Estimates, from a fitted model

Columns: ML-estimated thermal conductivity [W/m·K]; ML-estimated volume modulus [gigapascals]; ML-estimated rigidity modulus [gigapascals]; ML-estimated formation enthalpy [eV/at.]
CsTb(WO₄)₂ is 2.26 104 38.9 -2.70
Na3PbBr5 is 0.488 16.6 8.5 -1.48
CdPtCl₆ is 1.25 24.2 11.5 -0.89
Fe₀.₀₀₅Sr₁.₉₉₅Nb₂O₇ is 1.42 111 60 -3.18
Sr3Te2O7 is 1.56 46.6 24.7 -2.34
CdS₀.₀₂Se₀.₉₈ is 5.3 53 15.6 -0.73
CaHg₂N₂ is 4.67 79 34.9 -0.09
Im-3 K(RuSi3)4 is 7.6 155 91 -0.37
Ge₀.₀₄₉₈Sn₀.₉₄₆₈Te is 2.18 37.7 20.7 -0.30
MoGe₃Er₃AgO₁₄ is 1.55 128 45.5 -2.57
HgSnAs₂ is 2.86 60 24.5 -0.03
Ca₆Dy₂MgRh₂Se₁₃ is 0.91 60 28.3 -1.69
AgAsO₂ is 1.17 40.2 17.1 -0.96
Te₁.₅₇Al₂Se₁.₄₃ is 2.11 30.0 16.8 -0.88
Rh0.67SBr is 4.51 35.6 21.0 -0.57
CuSi2 is 30.1 112 54 0.00
C2/c KIn(SeO₄)₂ is 2.67 27.4 18.0 -1.27
platinum monobromide (PtBr) (F4̄3m) is 13.3 31.8 11.6 -0.19
Ho4Au2O9 is 2.92 152 66 -2.76
Ca1.9Tb2.1Bi3 is 2.55 49.9 27.8 -1.02
LaCoAs is 2.62 92 38.0 -0.96
Cu₃NbS₃.₇₃Se₀.₂₇ is 3.28 44.0 25.7 -0.71
CeOBiSe₂ is 0.82 71 28.7 -1.80
BaPO₃Cl is 1.79 51 25.0 -2.98
BeAl₁.₉₈Cr₀.₀₂O₄ is 28.6 243 160 -3.42
ErGa₃RuO₈ is 2.82 175 63 -2.32
Nd₂Cr₃O₁₂ is 2.44 58 24.6 -2.43
BaSbIr is 5.6 82 28.0 -0.73
BeAl₁.₉₉Cr₀.₀₁O₄ is 31.2 246 162 -3.43
K₇Tc₂I₁₅ is 0.54 11.5 5.4 -1.05
NaTaIn2O6 is 3.75 148 70 -2.36
I4/mcm Cl₅Fe₂Tl is 0.88 22.2 10.5 -1.16